Machine-learning estimates (not first-principles results):

Crystal; Space group; System; Functional; Remark; Result
Cs4SeCl2; Cmcm; -; ML-r2SCAN+rVV10; -; me* 0.41 m₀
interface between CuPd(110) and rock salt-type CaO(001); -; -; ML-r2SCAN+rVV10 with HSE06 band edges; -; Schottky barrier height for electrons 3.01 eV
amorphous Sr44Al40As16 oxide; -; -; ML-DFT (r2SCAN); a learned potential made the glass; energy of formation per atom -3.01 eV per atom
In0.5625Ga0.4375As0.25P0.75/InAs0.75Sb0.25 interface grown on InP(001); -; -; ML-HSE06 with spin–orbit coupling; this method failed a lab check; valence band discontinuity ΔEv (positive if higher in In0.5625Ga0.4375As0.25P0.75) -0.68 eV
SnMgK2Te4; I-42m, #121; pair of Te_K and K_Te antisite defects, charge: 0; ML-r2SCAN+rVV10; -; antisite pair formation energy (nearby sites) 3.09 eV
TiZr2N (112) surface; Imm2, #44; -; ML-DFT (r2SCAN); -; work function 3.72 eV
amorphous La71Y29 oxide; -; -; ML-r2SCAN with HSE06's shift; "a learned potential made the glass; this method failed a lab check"; estimated Tauc gap 4.95 eV
TaSi2–Ge(111) interface; -; -; ML-r2SCAN with HSE06 band edges; this method failed a lab check; Schottky barrier height for electrons 0.61 eV
FeV2Be15Nd2O22; P21/c, #14; -; ML-hybrid DFT (HSE06); -; E_form -2.85 eV per atom
BiBeTe2; Cmcm; -; ML-r2SCAN+rVV10; -; ħω_p 4.59 eV
BiMgVO5; P21/c; interstitial Li, in the growth that favours it most; ML-r2SCAN with HSE06 band edges; further charges may be stable; defect formation energy at mid-gap 0.05 eV
Bi6PtNi4OsTa3Y3 (100) surface; Pmm2, #25; -; ML-DFT (r2SCAN); -; E_surf 1.37 J/m²
ScTi24W3N27; Pmm2; (001) surface; ML-DFT (r2SCAN); -; E_surf 1.68 J/m²
AuLaH; P4/nmm, #129; -; ML-DFT (r2SCAN); -; estimated electronic band gap 0.00 eV
ZrTe2/1L-Sb2Te3; -; -; ML-r2SCAN+rVV10 with HSE06 band edges; this method failed a lab check; Schottky barrier height for electrons 0.42 eV
interface between Ti(0001) and V-terminated A15-type V3Si(111); -; -; ML-r2SCAN+rVV10; this method failed a lab check; ideal work of separation 4.38 J/m²